Estimates from a network trained on simulations for known or invented materials

Nb in Mo at 400 K by ML-r²SCAN => Gibbs free energy of grain boundary segregation -0.19 eV
H dissolved in Ta at 550 K by ML-r²SCAN => Gibbs free energy of grain boundary segregation -0.62 eV
Se in Ag at 550 K by ML-r²SCAN => Gibbs free energy of grain boundary segregation -0.33 eV
Mg in Co at 450 K by ML-r²SCAN => Gibbs free energy of grain boundary segregation -0.55 eV
Te in Ru at 700 K by ML-r²SCAN => Gibbs free energy of grain boundary segregation -1.01 eV
Pd in Al at 900 K by ML-r²SCAN => Gibbs free energy of grain boundary segregation -0.36 eV
Br dissolved in Pd at 900 K by ML-r²SCAN => Gibbs free energy of grain boundary segregation -0.71 eV
Ba dissolved in Pt at 750 K by ML-r²SCAN => Gibbs free energy of grain boundary segregation -1.93 eV
Tl dissolved in Ag at 800 K by ML-r²SCAN => Gibbs free energy of grain boundary segregation -0.23 eV
Hf dissolved in Co at 650 K by ML-r²SCAN => Gibbs free energy of grain boundary segregation -0.76 eV
As dissolved in Ni at 550 K by ML-r²SCAN => Gibbs free energy of grain boundary segregation -0.64 eV
I dissolved in Ir at 750 K by ML-r²SCAN => Gibbs free energy of grain boundary segregation -1.77 eV